Approximate values: calculated results with some random noise added.

Going by approximate r2SCAN, the unrelaxed W_ad for a crystalline Ti3HfC4 gate on a-HfSiO4, with 7 interfacial O atoms per nm² (remark: a learned potential made the glass) should be about 1.88 J m-2.
We report the approximate r2SCAN unrelaxed W_ad for a crystalline ScTa gate on a-ZrO2, with 4.5 interfacial O atoms per nm² (remark: a learned potential made the glass) as 4.2 J m-2.
The work per unit area to rigidly separate the interface obtained with approximate r²SCAN+rVV10 for monolayer InSe/Pd(100) is 0.92 J m-2.
Approximate r2SCAN puts the unrelaxed W_ad for AuNi on amorphous ZrO2 (remark: a learned potential made the glass) at 1.27 J m-2.
The value we adopt for the approximate r²SCAN+rVV10 work per unit area to rigidly separate the interface of monolayer MoSi2N4/Mo(111) is 0.58 J m-2.
Entry for monolayer PdSe2 on Ti2CCl2: approximate r²SCAN+rVV10 work per unit area to rigidly separate the interface = about 0.0 J m-2.
Approximate r²SCAN+rVV10 predicts the work per unit area to rigidly separate the interface for monolayer HfSe2/ZrC(100) to be 0.93 J m-2.
Property: work per unit area to rigidly separate the interface; system: monolayer WSi2N4/Pt3Sn(111); approximate r²SCAN+rVV10 value: 0.70 J m-2.
For a crystalline Ti3HfN4 gate on a-Al2O3, with 7 interfacial O atoms per nm² (remark: a learned potential made the glass), the approximate r2SCAN unrelaxed W_ad is 4.24 J m-2.
For the work per unit area to rigidly separate the interface for monolayer Bi2Se3/Pt(100) (remark: the sheet didn't stay whole), the approximate r²SCAN+rVV10 value is about 2.83 J m-2.
When a largely disordered Ba3Ta gate on a-ZrO2, with 4.5 interfacial O atoms per nm² (remark: a learned potential made the glass) is treated with approximate r2SCAN, the unrelaxed W_ad is about 4.44 J m-2.
The approximate r2SCAN unrelaxed W_ad for a Ni3La gate on a-SiO2 (remark: a learned potential made the glass) is about 1.30 J m-2.
The approximate r2SCAN result for the unrelaxed W_ad of a crystalline OsPt gate on a-Al2O3, with 2 interfacial O atoms per nm² (remark: a learned potential made the glass) is about 1.85 J m-2.
As for monolayer PdS2/Zn(0001), the work per unit area to rigidly separate the interface with approximate r²SCAN+rVV10 comes out at 0.51 J m-2.
Result for monolayer SnSe/Tl(0001), approximate r²SCAN+rVV10 level, work per unit area to rigidly separate the interface: 0.28 J m-2.
The approximate r2SCAN unrelaxed W_ad for a crystalline Ti3AlC4 gate on a-Al2O3 (remark: a learned potential made the glass) is about 3.2 J m-2.
